Calculated results with some random noise added

When the (Be_i + Fe_Ga) complex in wurtzite GaN [P63mc, no. 186] is calculated with approximate HSE06, the binding energy (positive if they attract) (Fermi level at the conduction band's bottom) is 1.95 eV. When the (Cu_i + B_Si) complex in diamond cubic Si [Fd-3m, no. 227] is calculated with approximate HSE06, the binding energy (positive if they attract) (Fermi level at mid-gap) is 0.29 eV. When the (Zr_Hf + La_Hf) complex in polar orthorhombic HfO2 [Pca21, no. 29] is calculated with approximate HSE06 (remark: the host may rearrange around La_Hf–Zr_Hf(+2); the host may rearrange around La_Hf(+2)), the binding energy (positive if they attract) (Fermi level at the host's own trapped hole's level) is 0.29 eV. We ran approximate HSE06 on the (H_i + P_Si) complex in HfSiO4 [I41/amd, no. 141] (remark: the host may rearrange around P_Si–H_i(-6); some electrons of P_Si–H_i(-6) may be the host's own; P_Si–H_i(-6) may not be converged; some electrons of P_Si(-5) may be the host's own; P_Si(-5) may not be converged) and found that its binding energy (positive if they attract) (Fermi level at the conduction band's bottom) is -0.38 eV. We ran approximate HSE06 on the (C_i + Ga_Si) complex in 4H-SiC and found that its binding energy (positive if they attract) (Ga_Si(-1) + C_i(+2) → Ga_Si–C_i(+1)) is 1.56 eV. When the (Li_i + C_As) complex in zinc blende GaAs [F-43m, no. 216] is calculated with approximate HSE06, the binding energy (positive if they attract) (between neutral defects) is 1.78 eV. When Al on Hf's site next to Ti on Hf's site in HfZrO4 [Pc] (an ordered alloy) is calculated with approximate HSE06 (remark: Al_Hf–Ti_Hf can rearrange into a lower defect), the binding energy (positive if they attract) (Al_Hf(-1) + Ti_Hf(0) → Al_Hf–Ti_Hf(-1)) is 0.08 eV. We ran approximate HSE06 on the (Li_Al + Li_Al) complex in wurtzite AlN [P63mc, no. 186] (remark: the host may rearrange around Li_Al–Li_Al(0); Li_Al–Li_Al can rearrange into a lower defect) and found that its binding energy (positive if they attract) (Li_Al(0) + Li_Al(0) → Li_Al–Li_Al(0)) is 0.92 eV. We ran approximate HSE06 on the (Vac_Al + Cl_O) complex in alpha-Al2O3 (remark: Cl_O–v_Al(+3) can rearrange into a lower defect; Cl_O–v_Al can rearrange into a lower defect; v_Al(+2) can rearrange into a lower defect; the host may rearrange around v_Al(+2); v_Al can rearrange into a lower defect) and found that its binding energy (positive if they attract) (Cl_O(+1) + v_Al(+2) → Cl_O–v_Al(+3)) is 2.22 eV. When Sc on Zr's site next to Ta on Zr's site in monoclinic ZrO2 [P21/c] is calculated with approximate HSE06, the binding energy (positive if they attract) (Sc_Zr(0) + Ta_Zr(+1) → Sc_Zr–Ta_Zr(+1)) is 0.63 eV. We ran approximate HSE06 on the (H_i + O_S) complex in 2H-MoS2 [P63/mmc, no. 194] and found that its binding energy (positive if they attract) (O_S(0) + H_i(0) → O_S–H_i(0)) is 1.34 eV. We ran approximate HSE06 on B on Si's site next to Mg on Si's site in alpha-quartz SiO2 [P3221] (remark: the host may rearrange around B_Si–Mg_Si(+2); the host may rearrange around Mg_Si(+1); a lower state of Mg_Si(+1) may be missing) and found that its binding energy (positive if they attract) (B_Si(+1) + Mg_Si(+1) → B_Si–Mg_Si(+2)) is 1.78 eV.